Estimated by a model fitted to DFT

- monoclinic HfO2, La_Hf-Na_Hf complex: surrogate HSE06 (remark: shallow levels aren't counted) charge transition level (-2/-4) below the conduction band minimum 3.55 eV
- SiC (F-43m), -2 state of Nb_C with a neighbouring V_C, 3C: ML-predicted HSE06 activation energy for migration 4.55 eV
- ZnTe (F-43m), Y on interstitial sites in charge state +3, zinc-blende: ML-r2SCAN kinetic barrier to long-range diffusion 1.29 eV
- ZrO2, N interstitial carrying total charge +5, monoclinic: ML-predicted r2SCAN migration barrier 1.65 eV
- c-BAs, complex of Nb on the B sublattice and Si substituting for B at nearest-neighbour separation: surrogate HSE06 charge-neutral pair binding energy 0.14 eV
- hexagonal GaN, Ba_Ga substitution next to a nitrogen atom at an interstitial site: ML-HSE06 (remark: shallow levels aren't counted) thermodynamic charge transition level (+2/+1) from the valence band 1 eV
- anatase TiO2, Mg on Ti's site next to P on O's site: surrogate HSE06 stabilization energy of the pair in Mg_Ti(-2) + P_O(+3) → Mg_Ti–P_O(+1) 1.14 eV
- alpha-quartz SiO2, B_Si substitutional defect paired with Hf substituting for Si at nearest-neighbour distance: ML-predicted HSE06 binding energy (positive if they attract) (between neutral defects) 0.52 eV
- zinc blende SiGe (F-43m, no. 216), complex formed by a substitutional vanadium impurity at the Si site and a substitutional Pd impurity at the Ge site, ordered alloy: surrogate HSE06 (remark: shallow levels aren't counted) transition level above valence band (-1/-2) 1.04 eV
- rutile GeO2, tantalum replacing a germanium atom next to a carbon atom at an interstitial site: ML-HSE06 binding energy (positive if they attract) (Ta_Ge(+1) + C_i(0) + 2 e⁻ → Ta_Ge–C_i(-1)) 0.79 eV
- crystalline InGaZnO4, with Ga and Zn ordered in rows, Ga on the Zn sublattice and the Ga vacancy on neighbouring sites: ML-estimated HSE06 binding energy when E_F lies at the valence band's top 0.43 eV
- zircon-type HfSiO4, Al_Si substitutional defect immediately neighbouring a vacancy on the Hf sublattice: surrogate HSE06 reaction energy gain for Al_Si(-1) + v_Hf(-3) → Al_Si–v_Hf(-4) -0.42 eV
- zinc-blende GaAs (F-43m), first-neighbour pair formed by the Ti_Ga substitutional defect and a single K atom replacing Ga: surrogate HSE06 Fermi-level-dependent binding energy at the valence band's top 0.36 eV
- zircon-type ZrSiO4, substitutional indium on the silicon sublattice paired with potassium at a silicon site: ML-estimated HSE06 (remark: shallow levels aren't counted) transition level above valence band (+1/0) 0.81 eV
- germanium, Si_int [+2]: estimated r2SCAN migration barrier 1.05 eV
- Al2O3 (C2/m), -1 state of the Ta_Al-V_Al pair, θ-phase: estimated r2SCAN diffusion barrier 2.78 eV
- wurtzite ZnO, nearest-neighbor pair of interstitial nitrogen and chlorine at an oxygen site: estimated HSE06 binding energy (positive if they attract) (Cl_O(+1) + N_i(+1) → Cl_O–N_i(+2)) -1.02 eV
- zinc-blende GaP, Zr on the Ga sublattice directly beside a vacancy left by a missing Ga atom: surrogate HSE06 binding energy (positive if they attract) (Zr_Ga(+1) + v_Ga(-3) → Zr_Ga–v_Ga(-2)) 1.37 eV
- cubic In2O3, Al on In's site next to interstitial Ni: ML-estimated HSE06 (remark: shallow levels aren't counted) energy of the +1/0 transition below the conduction band bottom 0.11 eV
- rutile SnO2 (P42/mnm), As-on-O substitution paired with Mo on the Sn sublattice at nearest-neighbour distance: estimated HSE06 (remark: shallow levels aren't counted) transition level above valence band (+1/0) 2.59 eV
- LiTaO3 (R3c), Br in interstitial configuration, q = +1, rhombohedral: surrogate r2SCAN long-range migration barrier 1.34 eV
- sphalerite ZnSe, C_Se substitutional defect next to In on the Zn sublattice: ML-predicted HSE06 (remark: shallow levels aren't counted) ε(0/-1) measured down from the conduction band edge 1.8 eV
- Si-I, Al_Si substitution next to a Pd atom occupying a Si site: ML-HSE06 binding energy at E_F = the conduction band's bottom 0.29 eV
- cubic CaF2, arsenic at a calcium site paired with a V_F vacancy: ML-HSE06 reaction energy gain for As_Ca(-3) + v_F(0) → As_Ca–v_F(-3) 2.05 eV